{"formula": "Ba1 O6 Sn2 Zn1", "sg": "Pmc2₁", "xc": "ML-r2SCAN", "ε_elec from r2SCAN": 4.20}
{"formula": "LaNbO4", "sg": "C2/c", "xc": "ML-r2SCAN", "high-frequency dielectric constant ε∞": 4.45}
{"formula": "Ca2 Cr1 O6 Zn1", "sg": "P2₁/c", "xc": "ML-HSE06", "high-frequency dielectric constant ε∞": 6.68}
{"formula": "Ba1 Bi1 In1 O4", "sg": "P2₁/c", "xc": "ML-HSE06", "high-frequency dielectric constant ε∞": 4.43}
{"formula": "Hf14 O50 Pd7 Te1 Zr3", "sg": "Cmc2₁", "xc": "ML-r2SCAN", "high-frequency dielectric constant ε∞": 6.23}
{"formula": "Li2MgTi3O8", "sg": "P63mc", "xc": "ML-HSE06", "high-frequency dielectric constant ε∞": 4.10}
{"formula": "Cr2 O6 Zn1", "sg": "C2/m", "xc": "ML-HSE06", "high-frequency dielectric constant ε∞": 4.56}
{"formula": "B2 In1 La1 O6", "sg": "R3̄", "xc": "ML-r2SCAN", "ε_elec from r2SCAN": 3.43}
{"formula": "Cu2 Mg1 O5 Sr1 U1", "sg": "I4₁/a", "xc": "ML-HSE06", "high-frequency dielectric constant ε∞": 4.73}
{"formula": "Cr3 O24 Rh1 V4 Zn8", "sg": "P1̄", "xc": "ML-HSE06, on the structure from r2SCAN+U", "high-frequency dielectric constant ε∞": 5.20}
{"formula": "Na2 S3 Zr1", "sg": "C2/m", "xc": "ML-HSE06, on the structure from r2SCAN", "optical dielectric constant ε∞ calculated with HSE06": 5.22}
{"formula": "Al10 O19 Si2", "sg": "Cmc2₁", "xc": "ML-r2SCAN", "high-frequency dielectric constant ε∞": 2.62}
{"formula": "Al1 Ga3 P3 Te1", "sg": "P1", "xc": "ML-HSE06", "high-frequency dielectric constant ε∞": 9.1}
{"formula": "B1 Na3 O3", "sg": "P2₁/c", "xc": "ML-r2SCAN", "ε_elec from r2SCAN": 2.37}
{"formula": "Cs2Ca3Po4", "sg": "Ibam", "xc": "ML-r2SCANh", "high-frequency dielectric constant ε∞": 4.36}
{"formula": "AlGeSe3", "sg": "P-31m", "xc": "ML-HSE06", "high-frequency dielectric constant ε∞": 7.24}